Output of a DFT surrogate for real and hypothetical materials (not calculations):

CuNbF7 (space group P2_1/m, monoclinic) | ML-r2SCAN meta-GGA | estimated fundamental gap including spin–orbit effects 1.61 eV
EuNb2Pd2 (space group I4/mmm, tetragonal) | ML-r2SCAN meta-GGA | estimated fundamental gap including spin–orbit effects 0.00 eV
Ga7In24AsS48 (space group R3, rhombohedral) | ML-r2SCANh | estimated fundamental gap including spin–orbit effects 1.89 eV
CuSb(AsO4)2 (space group P2_1/m, monoclinic) | ML-HSE06 hybrid DFT | estimated fundamental gap including spin–orbit effects 0.43 eV